Within ML-r²SCAN, MgZr3AgSe3O4 (Pmmn) is found to have a B_0 of 93 GPa.

Within ML-r2SCAN+U+rVV10 and HSE06, MgZr3O10 (#1) is found to have an electronic contribution to the dielectric constant of 3.6.

Within ML-r²SCAN, one nickel and one germanium atom with their lattice sites swapped in LaNi2Ge2 (#139) (charge: 0) is found to have a total energy change on exchanging the positions of two nearby atoms of 1.6 eV.

Within ML-HSE, O-site Cl in BiScO4 (#65) (remark: further charges may be stable) is found to have a (+/0) level relative to the valence band maximum of 1.7 eV.

an Y(0001)/Nb2O5(110) (B-type pentoxide structure) stack was studied in ML-r2SCAN+rVV10 (remark: this method failed a lab check), where its work of separation equals 3.5 J/m².

Within ML-r2SCAN+rVV10, amorphous La0.75Sn0.19Si0.06O1.625 (remark: a learned potential made the glass) is found to have a modulus of elasticity of 83 GPa.

C4H4ClNOS (#14) was studied in ML-HSE, where its electronic contribution to the dielectric constant equals 3.0.

Within ML-r²SCAN, the Ca15YAgBiAs12(11-20) surface (#186) is found to have an electron work function of 3.3 eV.